Estimated by a model fitted to DFT

| crystal | theory | remark | result |
|---|---|---|---|
| Re(0001)/orthorhombic perovskite-type LaInO₃(010) interface | surrogate r2SCAN+rVV10 | this method failed a lab check: a work of adhesion's change between two substrates | interface separation energy 2.52 J m-2 |
| wurtzite-stannite Cu₂HgSiS₄(110) grown on tetragonal TbPO₄(100) | surrogate r2SCAN+rVV10 | - | work of separation per unit area 0.36 J m-2 |
| β-Co(111) grown on L12 NbRh₃(110) | surrogate r2SCAN+rVV10 | - | work of separation per unit area 4.13 J m-2 |
| P6422 TaSi2(0001) on Fddd TiSi2(010) | surrogate r2SCAN+rVV10 | - | work of separation per unit area 4.22 J m-2 |
| orthorhombic TiGe₂(111) grown on cubic CdTe(110) | surrogate r2SCAN+rVV10 | this method failed a lab check: work of separation | work of separation per unit area 0.46 J m-2 |
| I4/mmm NbPd3(112) on Pm-3m TiIr3(111) | surrogate r2SCAN+rVV10 | - | work of separation per unit area 5.2 J m-2 |
| body-centered cubic Nb(110) grown on orthorhombic PrScO₃(001) | surrogate r2SCAN+rVV10 | this method failed a lab check: work of separation | work of separation per unit area 2.21 J m-2 |
| monoclinic Ta₂Se₃(10-1) grown on rhombohedral NaTlO₂(10-14) | surrogate r2SCAN+rVV10 | this method failed a lab check: work of separation | work of separation per unit area 1.02 J m-2 |
| trigonal Ni₂In₃(10-10) grown on hexagonal Ho(10-10) | surrogate r2SCAN+rVV10 | - | work of separation per unit area 3.07 J m-2 |
| tetragonal MnIr(110) grown on tetragonal CuInS₂(110) | surrogate r2SCAN+rVV10 | this method failed a lab check: work of separation | work of separation per unit area 2.18 J m-2 |
| I4/mcm CuAl2(110) on Pm-3m SmRh(111) | surrogate r2SCAN+rVV10 | - | work of separation per unit area 3.71 J m-2 |
| cubic Ir(110) grown on cubic Nb₃Ge(110) | surrogate r2SCAN+rVV10 | - | work of separation per unit area 6.26 J m-2 |
| rhombohedral KLaS₂(0001) grown on trigonal SnS₂(0001) | surrogate r2SCAN+rVV10 | - | work of separation per unit area 0.3 J m-2 |
| hexagonal NdGa₂(10-12) grown on CsCl-type YAg(110) | surrogate r2SCAN+rVV10 | - | work of separation per unit area 2.06 J m-2 |
| Pm-3n Nb3Au(100) on P63mc CdSe(11-20) | surrogate r2SCAN+rVV10 | this method failed a lab check: work of separation | work of separation per unit area 2.1 J m-2 |
| hexagonal CdS(11-20) grown on cubic Na₂S(110) | surrogate r2SCAN+rVV10 | - | work of separation per unit area 0.52 J m-2 |
| cubic CoO(100) grown on tetragonal LaOCl(001) | surrogate r2SCAN+rVV10 | - | work of separation per unit area 0.54 J m-2 |
| orthorhombic CaAg(010) grown on CuAu-I-type MnPt(101) | surrogate r2SCAN+rVV10 | - | work of separation per unit area 2.08 J m-2 |
| α-Tl(10-10) grown on monoclinic Pb₂O₃(10-2) | surrogate r2SCAN+rVV10 | this method failed a lab check: work of separation | work of separation per unit area 1 J m-2 |
| Al(001)/MnP-type IrSi(011) interface | surrogate r2SCAN+rVV10 | this method has passed no lab check, and failed one on pairs that react | interface separation energy 2.7 J m-2 |
| Pd(001) on Zr-ended SrZrO3(010) (orthorhombic perovskite structure) | surrogate r2SCAN+rVV10 | this method failed a lab check: a work of adhesion's change between two substrates | interface separation energy 1.46 J m-2 |
| body-centered cubic K(100) grown on cubic CaO(100) | surrogate r2SCAN+rVV10 | this method failed a lab check: work of separation | work of separation per unit area 0.22 J m-2 |
| Cmcm Zr3AlN(010) on Pnnm RuSb2(110) | surrogate r2SCAN+rVV10 | this method failed a lab check: work of separation | work of separation per unit area 3.75 J m-2 |
| CdI2-type PdTe₂(0001) grown on orthorhombic NbB(111) | surrogate r2SCAN+rVV10 | - | work of separation per unit area 2.05 J m-2 |
| cubic ScAs(100) grown on tetragonal K₂MgH₄(001) | surrogate r2SCAN+rVV10 | this method failed a lab check: work of separation | work of separation per unit area 0.61 J m-2 |
| monoclinic ScNbO₄(110) grown on cubic LiCl(100) | surrogate r2SCAN+rVV10 | - | work of separation per unit area 0.41 J m-2 |
| rhombohedral KPrO₂(10-14) grown on orthorhombic GeSe(001) | surrogate r2SCAN+rVV10 | - | work of separation per unit area 0.49 J m-2 |
| trigonal NiTe₂(0001) grown on orthorhombic Cs₂S₃(110) | surrogate r2SCAN+rVV10 | this method failed a lab check: work of separation | work of separation per unit area 0.27 J m-2 |
| MAX-phase Ti₂GaN(0001) grown on kesterite-type Cu₂ZnSnS₄(001) | surrogate r2SCAN+rVV10 | this method failed a lab check: work of separation | work of separation per unit area 3.88 J m-2 |
| monoclinic TaSb₂(20-1) grown on trigonal GeO₂(01-11) | surrogate r2SCAN+rVV10 | this method failed a lab check: work of separation | work of separation per unit area 1.37 J m-2 |
| tetragonal SnO₂(101) grown on orthorhombic Sr₃P₄(010) | surrogate r2SCAN+rVV10 | - | work of separation per unit area 1.54 J m-2 |
| MAX-phase V₂GaC(0001) grown on tetragonal CuAlSe₂(103) | surrogate r2SCAN+rVV10 | this method failed a lab check: work of separation | work of separation per unit area 2.91 J m-2 |